Estimated by a model fitted to DFT

ML-estimated r2SCAN+rVV10 gives trigonal SiTe2 (10-10) on a cubic Cs2TeCl6 (110) substrate (remark: this method failed a lab check: work of separation) a work of separation of 0.15 J/m².
ML-estimated r2SCAN+rVV10 predicts that tetragonal FeNi (101) on a tetragonal CoSn2 (101) substrate has a work of separation of 2.75 J/m².
ML-estimated r2SCAN+rVV10 gives orthorhombic ScGe (001) on a ferroelectric orthorhombic HfO2 (100) substrate (remark: this method failed a lab check: work of separation) a work of separation of 1.73 J/m².
ML-estimated r2SCAN+rVV10 predicts that I4/mcm CuAl2(110) on F-43m ZnTe(111)B (remark: this method failed a lab check: work of separation) has a work of separation of 0.9 J/m².
ML-estimated r2SCAN+rVV10 gives P63/mcm Sc5Si3(0001) on Pm-3m ErMg(110) a work of separation of 2.25 J/m².
ML-estimated r2SCAN+rVV10 predicts that tetragonal ZrSiSe (001) on a perovskite NdRhO3 (100) substrate (remark: this method failed a lab check: work of separation) has a work of separation of 0.82 J/m².
ML-estimated r2SCAN+rVV10 predicts that Pm-3n V3Sn(110) on Fm-3m NbN(100) has a work of separation of 4.13 J/m².
ML-estimated r2SCAN+rVV10 predicts that monoclinic Nb2Se (001) on an anti-Ruddlesden–Popper Ca4Bi2O (001) substrate (remark: this method failed a lab check: work of separation) has a work of separation of 0.71 J/m².
ML-estimated r2SCAN+rVV10 gives F-43m AlSb(110) on Fm-3m K2O(110) a work of separation of 1.71 J/m².
ML-estimated r2SCAN+rVV10 gives body-centered tetragonal In (001) on a scheelite-type HfGeO4 (001) substrate (remark: this method failed a lab check: work of separation) a work of separation of 0.46 J/m².
ML-estimated r2SCAN+rVV10 gives orthorhombic IrSi (101) on a cubic BaS (100) substrate (remark: this method failed a lab check: work of separation) a work of separation of 0.75 J/m².
ML-estimated r2SCAN+rVV10 gives rhombohedral NiS (11-20) on a cubic AgBr (100) substrate (remark: this method failed a lab check: work of separation) a work of separation of 0.58 J/m².